# A fitted model's guesses for possibly hypothetical materials (not first-principles results)

compound, space group, theory, remark, result
film of Tl (0001) on ZrSiO4 (101), -, ML-r2SCAN+rVV10, this method failed a lab check, interfacial work of separation 0.70 J/m2
Al2Cr3TaC2, #62, ML-DFT (PBEsol), -, G 131 GPa